All values below are estimates from a machine-learned model of what the named method would give, not calculations or measurements. Some random noise has been added.

System: the Sc interstitial at the interface that SiGe(110) forms with PtSi (MnP type) (remark: an idealized interface); functional: ML-predicted r2SCAN; minimum segregation energy (interface minus semiconductor interior, at the most favourable site): -3.09 eV.
Here the segregation energy (dopant energy at the best interface site minus that inside the semiconductor) for Zn occupying one Si site at the interface of SiGe(110) with an overlayer of Hf5Ga3 (remark: an idealized interface) is given by ML-predicted r2SCAN as about -1.19 eV.
Question: For a single Na interstitial placed at the Y2Au-on-Si(001) interface (remark: an idealized interface), what is the dopant segregation energy in ML-predicted r2SCAN? Answer: -1.4 eV.
In ML-predicted r2SCAN, the interface segregation energy (lowest-energy interface site minus semiconductor bulk site) associated with the NiGe/Si(001) heterointerface hosting interstitial Li (remark: an idealized interface) is -0.7 eV.
The interfacial dopant segregation energy for an interstitial Hf atom located at the Ge(001)/VRh boundary (remark: an idealized interface), according to ML-predicted r2SCAN, is -3.6 eV.
System: interstitial Pd at the boundary between SiGe(110) and a film of Hf2Cu (remark: an idealized interface); functional: ML-predicted r2SCAN; segregation energy (best interface site versus semiconductor bulk, negative values favour pile-up): -1.9 eV.
Going by ML-predicted r2SCAN, the interfacial segregation energy (energy at the preferred interface site, taking the semiconductor interior as zero) for an extra S atom between lattice sites at the boundary between Si(001) and a film of Hf5Ga3 (relaxed from COD 1523286) (remark: an idealized interface) should be about -2.8 eV.
For PtZn on Si(001) with the Co interstitial at the interface (remark: an idealized interface), ML-predicted r2SCAN gives the segregation energy (minimum dopant energy over interface sites minus its energy within the semiconductor) as -1.94 eV.
We consider one Cr atom in an interstitial position at the amorphous Ca0.8Ge0.2O1.2/SiGe(001) interface (remark: an idealized interface; a learned potential made the glass), for which the ML-predicted r2SCAN segregation energy (best interface site versus semiconductor bulk, negative values favour pile-up) is -1.9 eV.
For an extra Cu atom between lattice sites located at the Si(001)/alpha-FeSi2 boundary (remark: an idealized interface), ML-predicted r2SCAN gives the segregation energy (final minus initial energy as the dopant leaves the semiconductor interior for the best interface site) as -1.2 eV.
With ML-predicted r2SCAN, the best-site segregation energy for the Ti2Ga3/Si(001) interface with an interstitial vanadium atom (remark: an idealized interface) is -1.9 eV.
For the Ni2Si/SiGe(110) interface with a single S atom replacing Si (remark: an idealized interface), the ML-predicted r2SCAN segregation energy (dopant energy at the best interface site minus that inside the semiconductor) is about -2.08 eV.
